Surrogate-model predictions

Compound & Theory & Remark & Result \\
\hline
rhombohedral Sb(0001) deposited on tetragonal CaHCl(001) & ML-r²SCAN+rVV10 & this method failed a lab check: work of separation & work of separation per unit area 0.23 J/m² \\
P-3m1 Sm2O2Se(01-11) on R-3m NaErS2(10-14) & ML-r²SCAN+rVV10 & - & work of separation per unit area 0.97 J/m² \\
monoclinic Pt3Si(11-1) deposited on rhombohedral InBO3(10-11) & ML-r²SCAN+rVV10 & this method failed a lab check: work of separation & work of separation per unit area 1.11 J/m² \\
cubic Co(100) deposited on hexagonal SrPd5(0001) & ML-r²SCAN+rVV10 & - & work of separation per unit area 3.51 J/m² \\
P63/mmc Na3P(10-10) on Pnma SrCO3(100) & ML-r²SCAN+rVV10 & - & work of separation per unit area 0.85 J/m² \\
cubic TmMg(110) deposited on hexagonal NiSb(10-10) & ML-r²SCAN+rVV10 & - & work of separation per unit area 2.71 J/m² \\
cubic Ir(110) deposited on monoclinic Pt3Si(11-1) & ML-r²SCAN+rVV10 & - & work of separation per unit area 4.26 J/m² \\
P6/mmm SrPd5(10-10) on P-6m2 GaSe(0001) & ML-r²SCAN+rVV10 & this method failed a lab check: work of separation & work of separation per unit area 0.96 J/m² \\
cubic TbAs(100) deposited on orthorhombic CrB(010) & ML-r²SCAN+rVV10 & - & work of separation per unit area 3.07 J/m² \\
cubic Nb(111) deposited on tetragonal Sn(100) & ML-r²SCAN+rVV10 & - & work of separation per unit area 3.03 J/m² \\
P21/m Ta2Se3(10-1) on F-43m GaSb(110) & ML-r²SCAN+rVV10 & this method failed a lab check: work of separation & work of separation per unit area 0.27 J/m² \\
orthorhombic FeP2(010) deposited on rhombohedral Fe2O3(01-12) & ML-r²SCAN+rVV10 & - & work of separation per unit area 1.53 J/m² \\
cubic TiC(100) deposited on cubic CuAu3(110) & ML-r²SCAN+rVV10 & - & work of separation per unit area 2.14 J/m² \\
I41md NbP(001) on Fm-3m Co2FeAl(111) & ML-r²SCAN+rVV10 & - & work of separation per unit area 4.82 J/m² \\
cubic Ir(111) deposited on tetragonal SrZnF4(112) & ML-r²SCAN+rVV10 & this method failed a lab check: work of separation & work of separation per unit area 0.8 J/m² \\
La(111) on VB(111) (CrB structure) & ML-r²SCAN+rVV10 & this method has passed no lab check, and failed one on pairs that react & interface separation energy 3.01 J/m² \\
TaN(10-10) [P-62m] deposited on cubic YNi2(110) & ML-r²SCAN+rVV10 & - & work of separation per unit area 4.24 J/m² \\
hexagonal NbSi2(10-10) deposited on cubic CoAl(100) & ML-r²SCAN+rVV10 & - & work of separation per unit area 5.51 J/m² \\
I-42d AgAlS2(101) on Fm-3m CaO(100) & ML-r²SCAN+rVV10 & - & work of separation per unit area 0.87 J/m² \\
tetragonal MoB(001) deposited on tetragonal Ta4N5(001) & ML-r²SCAN+rVV10 & - & work of separation per unit area 3.78 J/m² \\
orthorhombic PdSi(111) deposited on orthorhombic Pd2B(010) & ML-r²SCAN+rVV10 & - & work of separation per unit area 2.56 J/m² \\
I4/mcm V5Si3(100) on Im-3m Mo(110) & ML-r²SCAN+rVV10 & - & work of separation per unit area 4.78 J/m² \\
I4/mmm La2BiO2(101) on Pmc21 AlInN2(100) [wurtzite (11-20)] & ML-r²SCAN+rVV10 & this method failed a lab check: work of separation & work of separation per unit area 1.8 J/m² \\
orthorhombic YGe(111) deposited on cubic CuAu3(100) & ML-r²SCAN+rVV10 & - & work of separation per unit area 2.49 J/m² \\
orthorhombic Cu2MgSiSe4(110) deposited on hexagonal GaN(10-10) & ML-r²SCAN+rVV10 & - & work of separation per unit area 0.78 J/m² \\
cubic RbCaF3(100) deposited on cubic BP(100) & ML-r²SCAN+rVV10 & - & work of separation per unit area 1.04 J/m² \\
tetragonal TaO2(100) deposited on rhombohedral MgB9N(01-15) & ML-r²SCAN+rVV10 & this method failed a lab check: work of separation & work of separation per unit area 1.61 J/m² \\
tetragonal NbAs(001) deposited on hexagonal Mg(0001) & ML-r²SCAN+rVV10 & - & work of separation per unit area 2.47 J/m² \\
Al(001) on top of rhenium diboride-structured ReB2(11−20) & ML-r²SCAN+rVV10 & this method has passed no lab check, and failed one on pairs that react & interface separation energy 3.81 J/m² \\
Fm-3m PbTe(100) on Cc Cu2SnS3(010) & ML-r²SCAN+rVV10 & - & work of separation per unit area 0.64 J/m² \\
tetragonal Hf3Te2(001) deposited on rhombohedral RbSmO2(0001) & ML-r²SCAN+rVV10 & this method failed a lab check: work of separation & work of separation per unit area 0.18 J/m² \\
tetragonal WSi2(001) deposited on hexagonal TaB2(10-11) & ML-r²SCAN+rVV10 & - & work of separation per unit area 2.71 J/m² \\